Au2Ca3 (space group #148) was studied in ML-DFT-r2SCAN, where its interband ε2 at 0.75 eV equals 51.